According to ML-r²SCAN+rVV10 with HSE06 band edges, Pmn21 Cu2MgSiSe4(010) on Fm-3m CaF2(111) has a valence-band offset (Cu₂MgSiSe₄ minus CaF₂) of 4.70 eV.
At the ML-r²SCAN+rVV10 level, AgMg (110) on Pt₂Si (100) (remark: this method failed a lab check) shows an interfacial cleavage energy of 2.71 J/m^2.
At the ML-r2SCAN level, the (11-1) surface of LaTlHSeF₃ (P-1, #2) (from the bulk band edges) shows a VBM depth below vacuum of 5.38 eV.
According to ML-r²SCAN+rVV10, bilayer GeAs₂P₄ (remark: this method failed a lab check) has a reversible work of separation per unit interface area of 0.311 J/m^2.
At the ML-HSE06 level, F vacancy in Ca5V3O12F (P63/m) (remark: further charges may be stable) shows a transition level ε(+/0) measured from the VBM of 4.45 eV.
At the ML-r²SCAN+U level, Mn₂OBr₂ (I4/mmm, #139) shows a G-modulus of 15.3 GPa.
At the ML-r2SCAN level, YRh₅ deposited on InAlAs₂ (001) shows an interfacial energy of -0.67 J/m^2.
According to ML-r²SCAN with HSE06's shift, Se-Ta glass (46 at.% Ta, balance Se) (remark: a learned potential made the glass; this method failed a lab check) has a predicted E_Tauc of 2.28 eV.
According to ML-HSE06, Cl substituting for Se in PtSnSe (Pca2₁, #29) (remark: further charges may be stable) has an acceptor ionization energy (0/-) of 0.79 eV.
At the ML-r2SCAN level, the interchange of one Rh atom and one V atom in RhV₂S₄ (C2/m, #12) (charge: 0) shows a close anti-site pair energy of 0.68 eV.
According to ML-r²SCAN+U, WSeO₆ (P-3m1, #164) has an E_form of -1.33 eV per atom.
At the ML-r²SCAN+rVV10 level, the (010) surface of FrRbH₂Pd₂ (Cmcm, #63) shows a VBM depth below vacuum of 2.01 eV.
According to ML-HSE06, the (131) surface of Zn₂TaN₃ (C2/m, #12) (from the bulk band edges) has a VBM depth below vacuum of 5.40 eV.
At the ML-r2SCAN level, the (20-23) surface of Hf2SiSe (P63/mmc) shows a surface energy per unit area of 1.51 J/m^2.
At the ML-r2SCAN level, the (11-20) surface of Ta₉Zn₃Fe₈Co₄ (R-3m, #166) shows a vacuum work function of 4.28 eV.
According to ML-r²SCAN+rVV10, Se-Ge-As glass (24 at.% Ge and 17 at.% As, balance Se) (remark: a learned potential made the glass) has a material density of 4.28 g/cc.